# Surrogate-model predictions (not simulated directly)

We ran ML-r2SCAN with HSE06's shift on melt-quenched amorphous 66.7ZrO2·29.3Al2O3·4Nb2O5 (remark: a learned potential made the glass; this method failed a lab check) and found that its estimated Tauc optical gap is 4.75 eV. We ran ML-r2SCAN with HSE06's shift on melt-quenched amorphous Zr0.81Si0.19O0.8N0.8 (remark: a learned potential made the glass; this method failed a lab check) and found that its estimated Tauc optical gap is 3.20 eV. When melt-quenched amorphous 98HfO2·2Lu2O3 is calculated with ML-r2SCAN with HSE06's shift (remark: a learned potential made the glass; this method failed a lab check), the estimated Tauc optical gap is 5.46 eV. When melt-quenched amorphous 47.3HfO2·18.3Ta2O5·34.3BaO is calculated with ML-r2SCAN with HSE06's shift (remark: a learned potential made the glass; this method failed a lab check), the estimated Tauc optical gap is 5.22 eV. We ran ML-r2SCAN with HSE06's shift on melt-quenched amorphous W4Sb44P10Se42 (remark: a learned potential made the glass; this method failed a lab check) and found that its estimated Tauc optical gap is 0.84 eV. When melt-quenched amorphous 52Ta2O5·48La2O3 is calculated with ML-r2SCAN with HSE06's shift (remark: a learned potential made the glass; this method failed a lab check), the estimated Tauc optical gap is 5.07 eV. When melt-quenched amorphous 60Ta2O5·21.8Nb2O5·18.2HfO2 is calculated with ML-r2SCAN with HSE06's shift (remark: a learned potential made the glass; this method failed a lab check), the estimated Tauc optical gap is 4.43 eV. We ran ML-r2SCAN with HSE06's shift on melt-quenched amorphous 57La2O3·25Al2O3·18Lu2O3 (remark: a learned potential made the glass; this method failed a lab check) and found that its estimated Tauc optical gap is 5.27 eV. We ran ML-r2SCAN with HSE06's shift on melt-quenched amorphous 70ZnO·24SiO2·6WO3 (remark: a learned potential made the glass; this method failed a lab check) and found that its estimated Tauc optical gap is 3.59 eV. When melt-quenched amorphous Nb30Na21Sb13Se36 is calculated with ML-r2SCAN with HSE06's shift (remark: a learned potential made the glass; this method failed a lab check), the estimated Tauc optical gap is 1.71 eV. We ran ML-r2SCAN with HSE06's shift on amorphous Hf80Zr15Mo5 oxynitride with 72% N (remark: a learned potential made the glass; this method failed a lab check) and found that its estimated Tauc optical gap is 2.79 eV. We ran ML-r2SCAN with HSE06's shift on amorphous Al57Si34B9 oxynitride with 5% N (remark: a learned potential made the glass; this method failed a lab check) and found that its estimated Tauc optical gap is 6.05 eV.